Surrogate-model predictions

trigonal CaO2H2(0001)/rhombohedral ZnPdF6(0001) interface by estimated r2SCAN+rVV10 → work of separation 0.74 J/m²
Al(001) on a rock salt-structured NaCl(001) substrate by estimated r2SCAN+rVV10 (remark: this method failed a lab check: a work of adhesion's change between two substrates) → work of separation 0.27 J/m²
R3m ZrCl2(0001) on I4/mmm Ba2ZrO4(001) by estimated r2SCAN+rVV10 → work of separation 0.2 J/m²
tetragonal In(110)/orthorhombic ZnAs(010) interface by estimated r2SCAN+rVV10 (remark: this method failed a lab check: work of separation) → work of separation 0.9 J/m²
I4/m Zr5Te4(100) on Cmcm HfGe2(010) by estimated r2SCAN+rVV10 → work of separation 1.25 J/m²
cubic YSb(100)/tetragonal CaO2(001) interface by estimated r2SCAN+rVV10 (remark: this method failed a lab check: work of separation) → work of separation 1.49 J/m²
Fe(110) on Mo2C(101) (ζ-Fe2N structure) by estimated r2SCAN+rVV10 (remark: this method has passed no lab check, and failed one on pairs that react) → work of separation 4.35 J/m²
cubic Cu(110)/tetragonal MnIr(101) interface by estimated r2SCAN+rVV10 → work of separation 3.31 J/m²
Pm-3m TbZn(111) on Pm-3m TiTc(110) by estimated r2SCAN+rVV10 → work of separation 3.3 J/m²
tetragonal PdHg(101)/orthorhombic OsP2(001) interface by estimated r2SCAN+rVV10 (remark: this method failed a lab check: work of separation) → work of separation 2.43 J/m²
P6/mmm ZrB2(11-20) on I41/amd Sn(110) by estimated r2SCAN+rVV10 → work of separation 2.28 J/m²
orthorhombic Cu3Al(001)/cubic ScAl3(111) interface by estimated r2SCAN+rVV10 → work of separation 2.82 J/m²
hexagonal Tm(0001)/hexagonal Sr(10-10) interface by estimated r2SCAN+rVV10 → work of separation 1.42 J/m²
cubic RhSi(111)/cubic LaSn3(100) interface by estimated r2SCAN+rVV10 → work of separation 2.72 J/m²
tetragonal In(001)/cubic FeNi3(100) interface by estimated r2SCAN+rVV10 → work of separation 2.72 J/m²
hexagonal SrAs(10-10)/cubic CaSe(100) interface by estimated r2SCAN+rVV10 → work of separation 0.72 J/m²
tetragonal ZnF2(100)/tetragonal Cs2HgO2(110) interface by estimated r2SCAN+rVV10 → work of separation 0.47 J/m²
P-3m1 TiTe2(0001) on Pm-3m ScRh3(100) by estimated r2SCAN+rVV10 → work of separation 1.9 J/m²
Pt3Sn(111) on an aluminium diboride-structured ScB2(10−11) substrate by estimated r2SCAN+rVV10 (remark: this method has passed no lab check, and failed one on pairs that react) → work of separation 3.21 J/m²
hexagonal SrAg5(0001)/trigonal ZrS2(0001) interface by estimated r2SCAN+rVV10 (remark: this method failed a lab check: work of separation) → work of separation 1.09 J/m²
cubic TbHg(100)/TiO2(112) [I41/amd] interface by estimated r2SCAN+rVV10 (remark: this method failed a lab check: work of separation) → work of separation 2.73 J/m²
tetragonal ScVO4(100)/cubic Mg2Si(110) interface by estimated r2SCAN+rVV10 → work of separation 1.34 J/m²
tetragonal Na3PaF8(110)/cubic Si(110) interface by estimated r2SCAN+rVV10 → work of separation 0.78 J/m²
cubic ThTe(110)/tetragonal Ba2Nb5O9(001) interface by estimated r2SCAN+rVV10 → work of separation 1.65 J/m²